Q: What does ML-r2SCAN+rVV10 give for SnO₂-MgO-In₂O₃-ZnO glass (19.5 mol% MgO, 14.1 mol% ZnO and 8.1 mol% In₂O₃, balance SnO₂) (remark: a learned potential made the glass)?
A: The ΔE_form is -1.91 eV/atom.

Q: What does ML-r2SCAN+rVV10 give for two-layer Bi₄S₃Se₃ (remark: this method failed a lab check)?
A: The separation energy per unit area is 0.286 J/m^2.